Output of a DFT surrogate for materials that may not exist (not simulated directly):

With ML-r²SCAN with HSE06 band edges, we obtain for Sc on Be's site in ZnBe2V2O8 in P-3 (in the growth that favours it most) (remark: further charges may be stable) a ΔH$_{f}$ (E$_{F}$ = E$_{VBM}$ + E$_{g}$/2) of 0.78 eV.
With an ML model of the study of a defect (r²SCAN+rVV10, against HSE06's band edges), we obtain for a mercury interstitial (Hg$_{i}$) in BiSb$_{7}$Te$_{12}$ in C2/m, monoclinic (remark: further charges may be stable) an energy of formation of the defect with the Fermi energy at the gap centre, in the growth limit that favours it of 1.52 eV.
With ML-r²SCAN with HSE06 band edges, we obtain for a gallium vacancy (VGa) in CaNdGaO$_{4}$ in P2$_{1}$2$_{1}$2$_{1}$, orthorhombic (in the growth that favours it most) (remark: further charges may be stable) a ΔH$_{f}$ (E$_{F}$ = E$_{VBM}$ + E$_{g}$/2) of 1.58 eV.
With an ML model of the study of a defect (r²SCAN, against HSE06's band edges), we obtain for a hydrogen interstitial (H$_{i}$) in magnesium zirconate in R3c, rhombohedral (remark: further charges may be stable) an energy of formation of the defect with the Fermi energy at the gap centre, in the growth limit that favours it of 0.95 eV.
Calculations on Mg on Ga's site in Ca5Ga6O14 in Cmc21 with an ML model of the study of a defect (r²SCAN, against HSE06's band edges, with one trapped carrier's self-interaction removed) (remark: further charges may be stable) yield an energy of formation of the defect with the Fermi energy at the gap centre, in the growth limit that favours it of 0.82 eV.
With ML-r²SCAN with HSE06 band edges, we obtain for interstitial Nb in NbZn2InN4 in C2/c (in the growth that favours it most) (remark: further charges may be stable) a ΔH$_{f}$ (E$_{F}$ = E$_{VBM}$ + E$_{g}$/2) of 4.59 eV.
Calculations on a titanium-for-yttrium substitution (TiY) in Y$_{3}$Si$_{6}$N$_{11}$ in P4bm, tetragonal (in the growth that favours it most) with ML-r²SCAN with HSE06 band edges (remark: further charges may be stable) yield a ΔH$_{f}$ (E$_{F}$ = E$_{VBM}$ + E$_{g}$/2) of 2.02 eV.
Calculations on Hf vacancy in HfCuBiSbO6 in P21/c (in the growth that favours it most) with ML-r²SCAN with HSE06 band edges (remark: further charges may be stable) yield a ΔH$_{f}$ (E$_{F}$ = E$_{VBM}$ + E$_{g}$/2) of 1.65 eV.